Neural-network predictions for possibly hypothetical materials

[ML-r2SCAN with HSE06 band edges] Ga2AsP(001) with an YRh5 overlayer (remark: this method failed a lab check): Schottky barrier height for electrons = 1.00 eV
[ML-r2SCAN with HSE06 band edges] ZnO(000-1) with a VSb2 overlayer (remark: this method failed a lab check): Schottky barrier height for electrons = 0.38 eV
[ML-r2SCAN with HSE06 band edges] diamond(111) with an YIr overlayer (remark: this method failed a lab check): Schottky barrier height for electrons = 4.18 eV
[ML-r2SCAN with HSE06 band edges] Si(001) with a TiN overlayer (remark: this method failed a lab check): Schottky barrier height for electrons = 0.59 eV
[ML-r2SCAN with HSE06 band edges] Ge(111) with a MgB2 overlayer (remark: this method failed a lab check): Schottky barrier height for electrons = 0.53 eV
[ML-r2SCAN with HSE06 band edges] Si(001) with a NbPt2 overlayer, with Te segregated at the interface (remark: this method failed a lab check): Schottky barrier height for electrons = 0.47 eV
[ML-r2SCAN with HSE06 band edges] ErAu on Si(001) (remark: this method failed a lab check; 4f levels left out): Schottky barrier height for electrons = 0.14 eV
[ML-r2SCAN with HSE06 band edges] ZnO(000-1) with a ScB2 overlayer (remark: this method failed a lab check): Schottky barrier height for electrons = -0.11 eV
[ML-r2SCAN with HSE06 band edges] AlGaAs2(110) with a ZrRu2 overlayer (remark: this method failed a lab check): Schottky barrier height for electrons = 0.70 eV
[ML-r2SCAN with HSE06 band edges] O-terminated diamond(111) with a MoRh3 overlayer (remark: this method failed a lab check): Schottky barrier height for electrons = 3.77 eV
[ML-r2SCAN with HSE06 band edges] H-terminated diamond(111) with a PtSi overlayer (remark: this method failed a lab check): Schottky barrier height for electrons = 4.77 eV
[ML-r2SCAN with HSE06 band edges] Ti2Ga on GaAs(001) (remark: this method failed a lab check): Schottky barrier height for electrons = 0.57 eV
[ML-r2SCAN with HSE06 band edges] W on O-terminated diamond(111) (remark: this method failed a lab check): Schottky barrier height for electrons = 3.16 eV
[ML-r2SCAN with HSE06 band edges] AlAs(001) with a VH2 overlayer (remark: this method failed a lab check): Schottky barrier height for electrons = 0.74 eV
[ML-r2SCAN with HSE06 band edges] AlN(0001) with a ScNi2 overlayer (remark: this method failed a lab check): Schottky barrier height for electrons = 3.08 eV
[ML-r2SCAN with HSE06 band edges] AlN(10-10) with an YIr2 overlayer (remark: this method failed a lab check): Schottky barrier height for electrons = 3.14 eV
[ML-r2SCAN with HSE06 band edges] Ge(110) with a Rh2Ge overlayer (remark: this method failed a lab check): Schottky barrier height for electrons = 0.59 eV
[ML-r2SCAN with HSE06 band edges] AlAs(001) with a Pt5Ga3 overlayer (remark: this method failed a lab check): Schottky barrier height for electrons = 0.94 eV
[ML-r2SCAN with HSE06 band edges] GaN(10-10) with a PtSn overlayer (remark: this method failed a lab check): Schottky barrier height for electrons = 1.31 eV
[ML-r2SCAN with HSE06 band edges] Si(110) with a Ta2Ni overlayer, with Ge segregated at the interface (remark: this method failed a lab check): Schottky barrier height for electrons = 0.48 eV
[ML-r2SCAN with HSE06 band edges] CdS(000-1) with a LaIr5 overlayer (remark: this method failed a lab check): Schottky barrier height for electrons = 0.13 eV
[ML-r2SCAN with HSE06 band edges] AlGaSb2(001) with a Hf2Cu overlayer (remark: this method failed a lab check): Schottky barrier height for electrons = 0.40 eV
[ML-r2SCAN with HSE06 band edges] YSi on BeTe(001) (remark: this method failed a lab check): Schottky barrier height for electrons = 1.41 eV
[ML-r2SCAN with HSE06 band edges] CdS(000-1) with a GdB6 overlayer (remark: this method failed a lab check; 4f levels left out): Schottky barrier height for electrons = 0.17 eV